Estimates for ideal, clean interfaces

cubic scandium trialuminide (100) on top of tetragonal molybdenum disilicide (101)
functional: surrogate r2SCAN+rVV10
work of interfacial separation: 2.79 J m-2

orthorhombic trinickel boride (011) on top of cubic NdCd(100)
functional: surrogate r2SCAN+rVV10
work of interfacial separation: 3.95 J m-2

cubic dititanium carbide (100) on top of cubic scandium monoselenide (100)
functional: surrogate r2SCAN+rVV10
work of interfacial separation: 1.53 J m-2

hexagonal SrIn2P2(10-10) on top of tetragonal Cu2ZnSiTe4(110)
functional: surrogate r2SCAN+rVV10
work of interfacial separation: 0.54 J m-2

Fd-3m Ca2Ta2O7(110) on Fm-3m LiI(110)
functional: surrogate r2SCAN+rVV10
work of interfacial separation: 0.46 J m-2

CuPd(110)/dititanium nitride (110) (anti-rutile type) interface
functional: surrogate r2SCAN+rVV10
remark: this method has passed no lab check, and failed one on pairs that react
work of separation (WoS): 3.66 J m-2

Pm-3n Nb3Ge(111) on P-3m1 CaMg2As2(0001)
functional: surrogate r2SCAN+rVV10
remark: this method failed a lab check: work of separation
work of interfacial separation: 2.19 J m-2

rhombohedral nickel(II) sulfide (11-20) on top of cubic vanadium(100)
functional: surrogate r2SCAN+rVV10
work of interfacial separation: 4.68 J m-2

cubic TiIr3(100) on top of hexagonal niobium gallium carbide (0001)
functional: surrogate r2SCAN+rVV10
work of interfacial separation: 6.5 J m-2

Pnma NiSi(001) on Pnma Sr2Si(001)
functional: surrogate r2SCAN+rVV10
remark: this method failed a lab check: work of separation
work of interfacial separation: 1.93 J m-2

cubic germanium(110) on top of tetragonal barium titanate (110)
functional: surrogate r2SCAN+rVV10
work of interfacial separation: 1.25 J m-2

monoclinic bismuth diselenide (10-1) on top of orthorhombic K2PtS2(011)
functional: surrogate r2SCAN+rVV10
work of interfacial separation: 0.49 J m-2